Neural-network predictions for real and hypothetical materials:

With ML-r²SCAN, we obtain for the Ir host with P solute at T = 750 K a free energy of grain boundary segregation of -1.8 eV.

Calculations on the Pd host with Au solute at T = 750 K with ML-r²SCAN yield a free energy of grain boundary segregation of -0.1 eV.